Neural-network predictions (not simulated directly):

At the ML-HSE06 + spin-orbit coupling level, the AlGaAs (12.5% Al)/In0.0625Al0.25Ga0.6875As heterojunction, pseudomorphic on Pd(001) shows an estimated first layer's gap of 0.71 eV.

At the ML-r2SCAN level, Al11PdSi8 (#55) shows a states at Fermi level of 0.209 per eV per atom.

At the ML-r2SCAN+rVV10 level, Rh5Au7 (#12) shows a Young's modulus of 135 GPa.

At the ML-r2SCAN+rVV10 level, Ba2GeSnS5 (#36) shows an estimated gap slope with log volume of 2.41 eV.

At the ML-r2SCAN level, Sc2Ru2IrB6 (#65) shows an interband ε2 (0.75 eV) of 25.6.

At the ML-r2SCAN level, MgMnNiRh (F-43m) shows an interband ε2 (0.75 eV) of 34.4.

According to ML-r2SCAN+rVV10, Ba2IrZn (R3m) has a spin polarisation of current of 0 %.

According to ML-r2SCAN shifted to the HSE06 gap, Tl2EuF5 (C2/m) has a Abbe number of 18.7.